Estimated by a model fitted to DFT

alpha-Al2O3 (R-3c), La on Al's site next to S on O's site; ML-HSE06 (remark: shallow levels aren't counted); thermodynamic +2/+1 level above the valence band 2.1 eV